Surrogate-model predictions

| Formula | Theory | Remark | W_sep [J/m^2] |
|---|---|---|---|
| Mn5Si3-type Y5Si3 (10-10) on a hexagonal FeSn (20-21) substrate | ML-predicted r²SCAN+rVV10 | - | 2.5 |
| rutile IrO2 (101) on an orthorhombic PtSi (011) substrate | ML-predicted r²SCAN+rVV10 | - | 2.9 |
| Im-3m Nb(110) on Pm-3n Nb3Ge(111) | ML-predicted r²SCAN+rVV10 | - | 3.9 |
| P42/mbc SeO2(100) on P63mc AlN(11-20) | ML-predicted r²SCAN+rVV10 | - | 1.1 |
| perovskite KMgH3 (110) on a tetragonal CuBSe2 (101) substrate | ML-predicted r²SCAN+rVV10 | - | 1.2 |
| cubic LaP (100) on a tetragonal PrOI (001) substrate | ML-predicted r²SCAN+rVV10 | - | 0.3 |
| Mn5Si3-type Y5Si3 (0001) on a δ-Ni2Si (101) substrate | ML-predicted r²SCAN+rVV10 | - | 2.9 |
| fcc Pt (100) on a cubic K2PtCl6 (111) substrate | ML-predicted r²SCAN+rVV10 | this method failed a lab check: work of separation | 0.9 |
| Pm-3m Ni3Si(110) on Fm-3m ZrN(100) | ML-predicted r²SCAN+rVV10 | - | 3.3 |
| cubic Mo3Ge (110) on a cubic ScAl3 (111) substrate | ML-predicted r²SCAN+rVV10 | - | 3.9 |
| hexagonal WC (10-10) on a hexagonal BaAg5 (10-10) substrate | ML-predicted r²SCAN+rVV10 | - | 2.2 |
| I4/mcm Zr2Si(001) on Pnma Ca3AsN(100) | ML-predicted r²SCAN+rVV10 | this method failed a lab check: work of separation | 1.3 |
| cubic TmAu (110) on a cubic AuZn (110) substrate | ML-predicted r²SCAN+rVV10 | - | 2.5 |
| B27-TiB (210) on a cubic La (111) substrate | ML-predicted r²SCAN+rVV10 | - | 2.7 |
| fcc Al (111) on a cubic ScSe (100) substrate | ML-predicted r²SCAN+rVV10 | - | 1.1 |
| cubic NaCl (100) on a tetragonal LaOBr (001) substrate | ML-predicted r²SCAN+rVV10 | - | 0.1 |
| hexagonal Ta2GaC (0001) on a cubic HfW2 (111) substrate | ML-predicted r²SCAN+rVV10 | - | 6.6 |
| P63/mcm Zr5Al3C(0001) on Pm-3m YZn(111) | ML-predicted r²SCAN+rVV10 | - | 3.4 |
| cubic MgPd (110) on an orthorhombic BaH2 (001) substrate | ML-predicted r²SCAN+rVV10 | this method failed a lab check: work of separation | 1.1 |
| hcp Er (10-10) on a cubic ScAl3 (100) substrate | ML-predicted r²SCAN+rVV10 | - | 2.6 |
| CuPd (110) on B-terminated aluminium diboride-type TiB2 (0001) | ML-predicted r²SCAN+rVV10 | this method has passed no lab check, and failed one on pairs that react | 4.2 |
| rhombohedral Ba3As2O8 (0001) on a rhombohedral Cs2O (0001) substrate | ML-predicted r²SCAN+rVV10 | - | 0.3 |
| orthorhombic ScSi (111) on an orthorhombic PtSi (101) substrate | ML-predicted r²SCAN+rVV10 | - | 2.9 |
| β-BeO2H2 (001) on a hexagonal Li3As (10-11) substrate | ML-predicted r²SCAN+rVV10 | - | 0.8 |